Estimated by a model fitted to DFT

{"compound": "monoclinic InGaZnO4", "space_group": "#10", "system": "complex formed by F substituting for O and Al substituting for In, an ordered alloy", "method": "ML-estimated HSE06 hybrid DFT", "association energy (Fermi level in the middle of the gap, positive = bound) [eV]": 0.2}
{"compound": "beta-Ga2O3", "system": "complex formed by a K interstitial defect and Mo substituting for Ga", "method": "surrogate HSE06 hybrid DFT", "remark": "shallow levels aren't counted", "(+/2+) level's depth below the conduction band minimum [eV]": 1.47}
{"compound": "AlAs", "system": "complex formed by Sn substituting for Al and Mg substituting for Al", "method": "ML-predicted HSE06 hybrid DFT", "association energy (Mg_Al (q = -1) + Sn_Al (q = +1) ⇌ (Mg_Al-Sn_Al) (q = 0), positive = bound) [eV]": 0.34}
{"compound": "Si", "system": "complex formed by a Ni interstitial defect and a S substitutional", "method": "estimated HSE06 hybrid DFT", "remark": "shallow levels aren't counted", "(+/2+) level's depth below the conduction band minimum [eV]": 0.75}
{"compound": "monoclinic ZrO2", "space_group": "#14", "system": "complex formed by Li substituting for Zr and In substituting for Zr", "method": "estimated HSE06 hybrid DFT", "association energy (In_Zr (q = 0) + Li_Zr (q = +1) ⇌ (In_Zr-Li_Zr) (q = +1), positive = bound) [eV]": 0.87}
{"compound": "tetragonal ordered In0.5Ga0.5As", "space_group": "#115", "system": "Pt_i diffusion, ordered zinc-blende, 2+ charge state", "method": "ML-estimated HSE06 hybrid DFT", "migration barrier [eV]": 0.77}
{"compound": "zinc-blende ZnSe", "space_group": "F-43m", "system": "Al on Zn's site next to F on Se's site", "method": "ML-predicted HSE06 hybrid DFT", "association energy (Fermi level at the valence band maximum, positive = bound) [eV]": -0.2}
{"compound": "cubic Y2O3", "space_group": "#206", "system": "Cd_i diffusion, bixbyite, neutral charge state", "method": "ML-r2SCAN meta-GGA", "migration barrier [eV]": 0.65}
{"compound": "monoclinic HfO2", "space_group": "P21/c", "system": "C on O's site next to interstitial Na", "method": "surrogate HSE06 hybrid DFT", "association energy (neutral defects, positive = bound) [eV]": 3.25}
{"compound": "ceria (CeO2)", "space_group": "Fm-3m", "system": "Sc on Ce's site next to a vacancy of Ce", "method": "ML-predicted HSE06 hybrid DFT", "association energy (Fermi level in the middle of the gap, positive = bound) [eV]": 0.07}
{"compound": "CdTe", "space_group": "F-43m", "system": "Ca migration by the interstitial mechanism, zinc-blende, charge +2", "method": "surrogate r2SCAN meta-GGA", "migration barrier [eV]": 0.98}
{"compound": "4H-SiC", "space_group": "#186", "system": "complex formed by Se substituting for C and Cr substituting for C", "method": "ML-HSE06 hybrid DFT", "association energy (neutral defects, positive = bound) [eV]": 0.58}
{"compound": "alpha-quartz SiO2", "system": "complex formed by a Si interstitial and a Fe interstitial defect", "method": "surrogate HSE06 hybrid DFT", "remark": "shallow levels aren't counted", "(2+/3+) level relative to the valence band maximum [eV]": 1.79}
{"compound": "cubic BN", "system": "complex formed by a N vacancy and Sc substituting for B", "method": "estimated HSE06 hybrid DFT", "association energy (neutral defects, positive = bound) [eV]": 3.11}
{"compound": "AlN", "system": "complex formed by a Be interstitial defect and Hf substituting for Al", "method": "surrogate HSE06 hybrid DFT", "remark": "shallow levels aren't counted", "(-/0) level relative to the valence band maximum [eV]": 5.28}
{"compound": "GaAs", "system": "complex formed by a Fe interstitial defect and Sr substituting for Ga", "method": "ML-HSE06 hybrid DFT", "remark": "shallow levels aren't counted", "(0/+) level relative to the valence band maximum [eV]": 0.08}
{"compound": "cubic In2O3", "system": "complex formed by Na substituting for In and C substituting for In", "method": "ML-predicted HSE06 hybrid DFT", "association energy (C_In (q = +1) + Na_In (q = -2) ⇌ (C_In-Na_In) (q = -1), positive = bound) [eV]": 1.47}
{"compound": "hexagonal La2O3", "space_group": "P-3m1", "system": "C on La's site next to a vacancy of O", "method": "surrogate HSE06 hybrid DFT", "remark": "shallow levels aren't counted", "(2-/-) level's depth below the conduction band minimum [eV]": 1.5}
{"compound": "α-Al2O3", "space_group": "R-3c", "system": "Hf on Al's site next to W on Al's site", "method": "ML-predicted HSE06 hybrid DFT", "association energy (Hf_Al (q = 0) + W_Al (q = -2) ⇌ (Hf_Al-W_Al) (q = -2), positive = bound) [eV]": 2.02}
{"compound": "2H-MoS2", "space_group": "#194", "system": "complex formed by Sb substituting for Mo and F substituting for S", "method": "ML-predicted HSE06 hybrid DFT", "association energy (neutral defects, positive = bound) [eV]": 1.45}
{"compound": "LiTaO3", "space_group": "R3c", "system": "Fe migration by the interstitial mechanism, rhombohedral, charge 0", "method": "ML-predicted r2SCAN meta-GGA", "migration barrier [eV]": 0.79}
{"compound": "GaSb", "system": "complex formed by a H interstitial defect and a Fe interstitial defect", "method": "ML-estimated HSE06 hybrid DFT", "remark": "shallow levels aren't counted", "(-/0) level relative to the valence band maximum [eV]": 0.63}
{"compound": "sinoite (Si2N2O)", "system": "complex formed by a Cu interstitial defect and P substituting for Si", "method": "ML-predicted HSE06 hybrid DFT", "association energy (P_Si (q = -1) + Cu_i (q = -1) ⇌ (P_Si-Cu_i) (q = -2), positive = bound) [eV]": 1.51}
{"compound": "monoclinic ordered Hf0.5Zr0.5O2", "space_group": "#7", "system": "complex formed by a N interstitial defect and Ge substituting for Zr, an ordered alloy", "method": "ML-predicted HSE06 hybrid DFT", "remark": "shallow levels aren't counted", "(+/2+) level relative to the valence band maximum [eV]": 2.06}